Estimated by a model fitted to DFT

Calculations on the Ta(110)/B-type pentoxide-structured Ta₂O₅(111) interface with ML-r2SCAN+rVV10 (remark: this method failed a lab check: a work of adhesion's change between two substrates) yield a work of separation W_sep of 2.27 J/m². With ML-r2SCAN+rVV10, we obtain for Ta₂C(011̄1) [P3̄m1] on YCo₅(0001) [P6/mmm] a work of separation W_sep of 4.26 J/m². Calculations on MoS₂(0001) [P6₃/mmc] on YScO₃(001) [Pnma] with ML-r2SCAN+rVV10 yield a work of separation W_sep of 0.5 J/m². With ML-r2SCAN+rVV10, we obtain for I4/mcm Ta2Ni(110) on Fm-3m GeTe(100) (remark: this method failed a lab check: work of separation) a work of separation W_sep of 3.5 J/m².